Estimates, from a fitted model

Columns: ML-estimated static permittivity; ML-estimated highest phonon frequency [cm⁻¹]; ML-estimated Young's modulus [GPa]; ML-estimated formation enthalpy [eV/atom]
MnSiTeO₆ = 9.9 800 169 -2.05
Fe0.11Mg0.89O (Fm-3m) = 10.5 540 267 -2.90
LiNa₂P₃O₉ = 6.2 1300 61 -2.55
CsBa₃I₇ = 8.3 110 21.8 -2.03
MnNd₂O₆Sr = 20.8 660 172 -3.16
Ar0.6Ba0.4 = 9.4 210 13.2 -0.49
Gd2Ba3Pb4CoO15 = 21.3 640 126 -2.16
NdVSe₄ = 15.2 320 52 -1.25
Li₃Ta₀.₉₈Nb₀.₀₂B₀.₀₇₆O₄.₁₁₅ = 15.2 880 147 -2.75
PrCrS3 = 20.9 370 118 -1.64
Y₃ClO₄ = 11.2 600 125 -3.76
Sr₅Cr₂Ga₂Fe₂O₁₆ = 19.9 780 152 -2.54
Na₄Dy₁₀H₄O₁₉ = 14.8 1300 140 -3.11
Sr₄Ti₂MgO₉ = 21.3 750 192 -3.33
Cs₃N (P6/mmm, hexagonal) = 11.0 280 10.4 -0.09
Na₂Zn₆O₇ = 8.6 610 97 -1.77
ZnGeTeO₆ = 11.5 730 170 -1.58
Pb0.9Mg0.1TiO3 = 95 770 112 -2.58
Hf₂.₇₆Zr₀.₂₄SnO₈ = 19.8 780 234 -3.37
Ba2ZrIrO6 = 22.9 760 191 -2.75
Ce₀.₈Sm₀.₂O₁.₈₇₅ (Fm-3m, cubic) = 23.4 540 210 -3.80
Ba2CuSiGe2O9 = 8.6 1000 96 -2.53
TaBr4 = 7.3 280 24.5 -1.04
Ba2Nb2TlF15 = 9.9 660 43.1 -3.47
Mg₄Zn₂.₄Fe₀.₆O₇ = 11.4 610 207 -2.50
MnAgTeO₆ (P-31c, trigonal) = 12.6 710 89 -1.14
CaW₀.₉₅S₀.₀₅O₄ = 10.4 940 92 -2.77
Sm₂S₀.₉Cr₀.₁O₂ = 15.4 490 152 -3.52
AlPbF5 (Immm) = 16.3 630 73 -3.20
NaCrSi₀.₆Ge₁.₄O₆ = 8.5 970 162 -2.33
LiMgCl₃ (R-3, rhombohedral) = 7.6 370 38.6 -2.17
LiAl₂(OCs)₆F (P6₃/mcm, hexagonal) = 10.3 810 39.5 -2.35